Learned estimates of DFT results for known or invented materials.

Calculations on the (121) surface of YInO3 (Pnma) with ML-RPBE yield an adsorption energy of CH3 calculated with the RPBE functional of 0.72 eV.

Calculations on a (10-14) slab of MnCr2B8W (R-3m, no. 166) with ML-RPBE yield an adsorption energy of CO calculated with the RPBE functional of -1.48 eV.

With an ML model of the study of adsorption in HSE06 (starting from r2SCAN's structures), we obtain for a (001) slab of SmSr2Sn2 (Fmmm, no. 69) an adsorption energy E_ads of OH calculated with the HSE06 hybrid functional of -2.09 eV.

Calculations on a (101) slab of Ge3WN4 (P-1, no. 2) with an ML model of the study of adsorption in HSE06 (starting from r2SCAN's structures) yield an energy of sulfur adsorption with the Heyd–Scuseria–Ernzerhof (HSE06) functional of -0.35 eV.

With ML-r²SCAN, we obtain for a (111) slab of FeCu2Al3 (P4/mmm, no. 123) a F adsorption energy (r2SCAN) of -1.34 eV.

With ML-r²SCAN, we obtain for a (100) slab of KCrSeS (Fmm2, no. 42) an O adsorption energy (r2SCAN) of 0.81 eV.

With an ML model of the study of adsorption in HSE06 (starting from r2SCAN's structures), we obtain for a (103) slab of ZrPt3Si (P4/nmm, no. 129) an energy of oxygen adsorption with the Heyd–Scuseria–Ernzerhof (HSE06) functional of -1.02 eV.

With an ML model of the study of adsorption in HSE06 (starting from r2SCAN's structures), we obtain for a (111) slab of C2HCsN8 (Pc, no. 7) an energy of oxygen adsorption with the Heyd–Scuseria–Ernzerhof (HSE06) functional of 2.48 eV.

Calculations on a (100) slab of NbNiB2 (Pnma, no. 62) with an ML model of the study of adsorption in HSE06+D4 (starting from r2SCAN's structures) yield an adsorption energy of hydrogen from HSE06 with the D4 dispersion correction of -1.12 eV.

With an ML model of the study of adsorption in HSE06+D4 (starting from r2SCAN's structures), we obtain for a (0001) slab of TiAuZn4 (P6/mmm, no. 191) an OH adsorption energy (HSE06+D4) of -0.16 eV.

With ML-r²SCAN, we obtain for a (012) slab of Pd5Pt6Zn (Immm, no. 71) a H adsorption energy (r2SCAN) of -0.69 eV.

With ML-RPBE, we obtain for the (011) surface of Sc2InTe (Cmcm) an energy of hydrogen adsorption with the revised Perdew–Burke–Ernzerhof (RPBE) functional of -0.31 eV.